Calculated results with some random noise added

Formula  Symmetry  System  Theory  Remark  Result
Hf0.5Zr0.5O2 in hafnia's polar orthorhombic form, with Hf and Zr in alternate (001) planes  -  F on O's site next to La on Hf's site  approximate HSE06  -  +1/0 level, VBM-referenced 0.52 eV
monoclinic HfO2  P21/c  complex of Mg on the Hf sublattice and C on the O sublattice at nearest-neighbour separation  approximate HSE06  -  transition level above valence band (0/-2) 3.52 eV
3C-SiC  -  single Si vacancy immediately neighbouring interstitial H  approximate HSE06  v_Si–H_i(+1) can rearrange into a lower defect; v_Si–H_i can rearrange into a lower defect  transition level above valence band (+1/0) -0.17 eV
monoclinic ZrO2  -  Cl atom occupying an O site paired with a F_O substitution  approximate HSE06  -  0/-2 level relative to the VBM 5.03 eV
α-quartz SiO2  -  Hf on Si's site next to a vacancy of Si  approximate HSE06  a lower state of Hf_Si–v_Si(+1) may be missing; Hf_Si–v_Si can rearrange into a lower defect  transition level for +1/0 relative to the VBM 1.24 eV
alpha-Al2O3  R-3c  nearest-neighbor pair of zirconium in place of one aluminum atom and carbon in place of one oxygen atom  approximate HSE06  -  ε(0/-1) − E_V 4.58 eV
wurtzite AlN  P63mc  V_Al vacancy next to an extra, interstitial H atom  approximate HSE06  -  -1/-2 thermodynamic level (from VBM) 2.11 eV